Machine-learning estimates, not calculations

ferroelectric orthorhombic HfO2, B_Hf-Si_Hf pair; estimated HSE06; binding energy associated with B_Hf(+2) + Si_Hf(+1) → B_Hf–Si_Hf(+3): 0.88 eV
4H-SiC in P63mc, single Bi atom replacing C adjacent to the N-on-C substitution; ML-HSE06; charge-neutral pair binding energy: 1.45 eV
zinc-blende ZnSe, 0 state of Si on Zn moving with a neighbouring V_Zn; ML-predicted r2SCAN; migration enthalpy: 1.94 eV
rutile SnO2 in P42/mnm, Al on Sn's site next to Ge on Sn's site; ML-estimated HSE06 (remark: shallow levels aren't counted); charge transition level (+1/0) below the conduction band minimum: 2.39 eV
InGaZnO4 in P2/m, 1NN complex of the Sb_Zn substitutional defect with Zr occupying one Ga site, an ordered alloy; surrogate HSE06; binding energy (positive if they attract) (Sb_Zn(+3) + Zr_Ga(+1) → Sb_Zn–Zr_Ga(+4)): -0.76 eV
β-Ga2O3, N atom at an interstitial site beside a Ga_i interstitial; estimated HSE06 (remark: shallow levels aren't counted); +2/0 level relative to the VBM: 4.09 eV
2H-WSe2 in P63/mmc, complex of Ti in place of one W atom and a Zn atom occupying a W site; estimated HSE06; binding energy evaluated at the conduction band's bottom: -1.68 eV
alpha-quartz SiO2 in P3221, C on O's site next to a vacancy of Si; ML-HSE06 (remark: shallow levels aren't counted); +2/+1 thermodynamic level (from VBM): 3.52 eV
HfZrO4 in Pc, nearest-neighbour pair of Ge on the Zr sublattice and substitutional Mg on the Hf site, an ordered alloy; surrogate HSE06; binding energy (positive if they attract) (Ge_Zr(0) + Mg_Hf(-2) → Ge_Zr–Mg_Hf(-2)): 0.27 eV
zinc-blende InP, nearest-neighbor pair of interstitial copper and an extra, interstitial carbon atom; ML-predicted HSE06; binding energy of the pair in charge state +2: 0.09 eV
wurtzite AlN in P63mc, Y at a site normally held by Al in the first coordination shell of substitutional La on the Al site; ML-estimated HSE06; charge-conserving binding energy for La_Al(+1) + Y_Al(+1) → La_Al–Y_Al(+2): -0.03 eV
HfSiO4 in I41/amd, Ba on the Si site next to an Y_Hf substitution; surrogate HSE06 (remark: shallow levels aren't counted); thermodynamic 0/-1 level above the valence band: 1.31 eV
2H-MoS2, complex of one Si atom in place of a host Mo atom and a single C atom replacing S at nearest-neighbour separation; ML-HSE06 (remark: shallow levels aren't counted); ε(0/-1) above the valence band maximum: 0.34 eV
hexagonal La2O3 in P-3m1, Ba at a site normally held by La and one K atom in place of a host La atom side by side; estimated HSE06; neutral binding energy: 0.7 eV
rock-salt MgO, Zn-on-Mg substitution with N at a site normally held by O as its nearest neighbour; ML-predicted HSE06; stabilization energy of the pair in N_O(0) + Zn_Mg(0) → N_O–Zn_Mg(0): 0.43 eV
silicon, Au-on-Si substitution adjacent to a single Au atom replacing Si; estimated HSE06 (remark: shallow levels aren't counted); ε(+1/0) referenced to the valence band edge: 0.07 eV
wurtzite GaN, extra F atom between lattice sites and the Mn_i defect side by side; estimated HSE06; stabilization energy of the pair in F_i(-1) + Mn_i(+1) → F_i–Mn_i(0): 1.04 eV
cubic diamond (C), N_C substitution paired with an extra, interstitial Cl atom; surrogate HSE06; E_B (neutral): 3.5 eV
bixbyite In2O3, interstitial Cu next to an interstitial N atom; surrogate HSE06 (remark: shallow levels aren't counted); ε(+1/0) referenced to the valence band edge: 1.91 eV
sapphire (Al2O3), nearest-neighbor pair of a Mn interstitial and a F_i interstitial; ML-predicted HSE06 (remark: shallow levels aren't counted); ε(+1/0) − E_V: 3.97 eV
germanium, C interstitial, q = -1; ML-predicted r2SCAN; migration energy: 0.48 eV
YOF in R-3m, diffusing S interstitials, q = -2, rhombohedral; ML-r2SCAN; migration enthalpy: 1.57 eV
beta-Si3N4, complex of S substituting for N and a Sn atom occupying a Si site; estimated HSE06 (remark: shallow levels aren't counted); (-1/-3) level measured from the valence band maximum: 5.49 eV
CaF2 in Fm-3m, vanadium migration by the interstitial mechanism, fluorite-type, charge +2; ML-predicted r²SCAN; migration barrier: 2.35 eV
monoclinic ZrO2, nearest-neighbor pair of a tungsten atom occupying a zirconium site and a strontium atom occupying a zirconium site; ML-estimated HSE06; reaction energy gain for Sr_Zr(0) + W_Zr(+2) → Sr_Zr–W_Zr(+2): 0.33 eV
rutile TiO2 in P42/mnm, N on O's site next to interstitial Mn; ML-predicted HSE06 (remark: shallow levels aren't counted); position of the +2/+1 level above the VBM: 1.76 eV
SiGe in F-43m, S atom at an interstitial site with charge +2, ordered zinc-blende; ML-predicted HSE06; migration barrier: 1.37 eV
ZnTe, S on interstitial sites carrying total charge -2, zinc-blende; estimated r2SCAN; migration barrier: 1.27 eV
GeO2 in P42/mnm, interstitial Fe, q = +3, rutile; estimated HSE06; long-range migration barrier: 0.76 eV
cubic Y2O3 in Ia-3, Sb-on-Y substitution immediately neighbouring a single Hf atom replacing Y; ML-HSE06; binding energy of the complex formed via Hf_Y(+1) + Sb_Y(0) → Hf_Y–Sb_Y(+1): 0.18 eV
wurtzite ZnO, nearest-neighbour pair of the Be-on-Zn substitution and interstitial Fe; ML-HSE06; binding energy associated with Be_Zn(0) + Fe_i(+2) → Be_Zn–Fe_i(+2): 0.8 eV
zinc-blende GaP in F-43m, Ag on Ga's site next to Zn on Ga's site; ML-HSE06; binding energy (positive if they attract) (Ag_Ga(0) + Zn_Ga(-1) + h⁺ → Ag_Ga–Zn_Ga(0)): 0.26 eV